Surrogate-model predictions

monoclinic HfO2 in P21/c, nearest-neighbour pair of W on the Hf sublattice and interstitial Cu by ML-HSE06 (remark: shallow levels aren't counted) => transition level below conduction band (-1/-2) 0.67 eV
zinc-blende SiGe in F-43m, B occupying one Ge site paired with Se occupying one Ge site at nearest-neighbour distance, an ordered alloy by estimated HSE06 (remark: shallow levels aren't counted) => ε(+1/0) measured down from the conduction band edge 0.21 eV